Formula	Symmetry	Case	Theory	Vacuum work function [eV]
La3Pd8Ag	R3m	(11-20) surface	ML-DFT (r2SCAN)	3.66
(120)-oriented orthorhombic Nb5Si4 surface	Pnma, no. 62	-	ML-DFT (PBEsol)	4.37